Machine-learning estimates, not calculations

ML-predicted r2SCAN+rVV10 gives Fm-3m CsH(110) on Fm-3m SrCl2(110) a work of separation of 0.45 J/m2. ML-predicted r2SCAN+rVV10 gives ferroelectric orthorhombic ZrO2 (110) covered by ScAl3 (110) (remark: this method failed a lab check: work of separation) a work of separation of 1.79 J/m2. ML-predicted r2SCAN+rVV10 predicts that CdF2 (111) covered by Ge (111) has a work of separation of 0.53 J/m2. ML-predicted r2SCAN+rVV10 gives AlB2 (10-11) covered by ScRh3 (100) a work of separation of 4.89 J/m2. ML-predicted r2SCAN+rVV10 predicts that tetragonal PbTiO3 (210) covered by Pd2B (101) (remark: this method failed a lab check: work of separation) has a work of separation of 1.19 J/m2. ML-predicted r2SCAN+rVV10 gives LiTa3O8 (110) covered by Ti5Si3 (10-10) (remark: this method failed a lab check: work of separation) a work of separation of 2.62 J/m2. ML-predicted r2SCAN+rVV10 gives Zr3Ge (100) covered by Ti2InN (0001) a work of separation of 3.61 J/m2. ML-predicted r2SCAN+rVV10 predicts that Pm-3m SrMg(110) on Pm-3m Ti3AlC(110) has a work of separation of 2.21 J/m2. ML-predicted r2SCAN+rVV10 gives Pnma PdSi(111) on Fm-3m NbN(100) a work of separation of 1.8 J/m2. ML-predicted r2SCAN+rVV10 predicts that CaGa2As2 (10-14) covered by HfGe2 (010) (remark: this method failed a lab check: work of separation) has a work of separation of 1.29 J/m2. ML-predicted r2SCAN+rVV10 gives SnS2 (0001) covered by Rb2HgO2 (101) a work of separation of 0.22 J/m2. ML-predicted r2SCAN+rVV10 predicts that P63/mmc Pt2B(0001) on Fm-3m NdSb(100) has a work of separation of 2.37 J/m2. ML-predicted r2SCAN+rVV10 gives R-3m MoB2(10-11) on Immm Ti3B4(001) a work of separation of 4.91 J/m2. ML-predicted r2SCAN+rVV10 gives P63mc MgTe(10-10) on R-3m RbErO2(10-14) a work of separation of 0.76 J/m2. ML-predicted r2SCAN+rVV10 gives CoSi (111) covered by WN (0001) a work of separation of 5.47 J/m2. ML-predicted r2SCAN+rVV10 gives Ca2SiO4 (010) covered by ZnSnF6 (01-12) a work of separation of 1.31 J/m2. ML-predicted r2SCAN+rVV10 predicts that MgI2 (0001) covered by NbGa3 (001) (remark: this method failed a lab check: work of separation) has a work of separation of 0.31 J/m2. ML-predicted r2SCAN+rVV10 predicts that Nb3Sn (110) covered by Ba3SnO (110) has a work of separation of 1.85 J/m2. ML-predicted r2SCAN+rVV10 predicts that GaO2H (100) covered by SrMg2Sb2 (10-11) has a work of separation of 0.61 J/m2. ML-predicted r2SCAN+rVV10 predicts that R-3c Ni3C(01-12) on P6/mmm YSi2(11-20) has a work of separation of 3.74 J/m2. ML-predicted r2SCAN+rVV10 predicts that Pm-3m PdCu3(110) on I4/mcm Co2B(110) has a work of separation of 4.06 J/m2. ML-predicted r2SCAN+rVV10 predicts that CoAl (110) on NbB (010) (remark: this method has passed no lab check, and failed one on pairs that react) has a work of separation of 4.23 J/m2. ML-predicted r2SCAN+rVV10 predicts that Mo(110) on BaO(110) (rock salt structure) (remark: this method failed a lab check: a work of adhesion's change between two substrates) has a work of separation of 1.53 J/m2. ML-predicted r2SCAN+rVV10 gives Bi2GeTe4 (0001) covered by CaZnF4 (112) a work of separation of 0.26 J/m2.